Output of a DFT surrogate for possibly hypothetical materials (not simulated directly).

[ML-r2SCAN+rVV10] amorphous Zn75Hf14Ge11 oxide (remark: a learned potential made the glass): ΔEf = -2.0 eV atom⁻¹
[ML-r2SCAN+rVV10] a-Zn–Sn–Mg–O (17.2 at.% Zn, 16.3 at.% Sn, 8.4 at.% Mg and 58.2 at.% O) (remark: a learned potential made the glass): ΔEf = -1.9 eV atom⁻¹
[ML-r2SCAN+rVV10] amorphous Sb42As15Se43 (remark: a learned potential made the glass): ΔEf = -0.1 eV atom⁻¹
[ML-r2SCAN+rVV10] a-ZrSiB (atomic ratio Zr:Si:B = 59:19:22, 2.455 g/cc) (remark: a learned potential made the glass): ΔEf = -0.3 eV atom⁻¹